These calculated values have been blurred a little, so none is exact.

Note that the approximate HSE06 with spin–orbit coupling ΔΦ_Bn for Sn substituting for Ge at the interface of amorphous Ti0.50(Si,Ge)0.50 on Si0.5Ge0.5 (plane 1, site 4, 2 Ti and 2 Si neighbors, wide sample 5) is about -0.05 eV.
Here the acceptor level (0/-) below E_c for the point defect W(Hf) in orthorhombic hafnium oxide HfO2 (Pca2_1) is given by approximate HSE06 as 1.11 eV.
We consider Ga on Si's site next to S on Si's site in diamond cubic Si (Fd-3m), for which the approximate HSE06 donor ionization energy (+/0) is about -0.01 eV.
Within approximate r2SCAN, the lowest energy found relative to the nearest-neighbour configuration for defects 4.55 Å apart in charge state 0 for Ge on In's site next to N on O's site in bixbyite In2O3 (Ia-3) comes to 0.3 eV.
If you need the ΔΦ_Bn for B_Si at the a-Ti0.62(Si,Ge)0.38/Si0.5Ge0.5 contact (sample 1, plane 3, site 1, neighbours: 2 Ge, 2 Si), approximate r²SCAN (VASP, relaxed) gives about 0.38 eV.
